Surrogate-model predictions

HfZrO4 [Pc], Cd replacing a Hf atom beside an Al_Hf substitution, an ordered alloy
functional: ML-HSE06
binding energy for Al_Hf(-1) + Cd_Hf(-4) → Al_Hf–Cd_Hf(-5): 0.01 eV

monoclinic HfO2, Co interstitial beside C at an O site
functional: ML-HSE06
remark: shallow levels aren't counted
location of ε(+5/+3) above the valence band edge: 2.21 eV